Formula  Symmetry  Theory  Net magnetic moment [μB/atom]
CsCrBr<sub>4</sub>  C2/c  ML-r2SCAN+U  0.305
Se4YAu  P21/m  ML-r2SCAN  0.000
Pt<sub>5</sub>C<sub>18</sub>As  P-6m2  ML-r2SCAN  0.000
InIrO3  Pm  ML-r2SCAN  0.000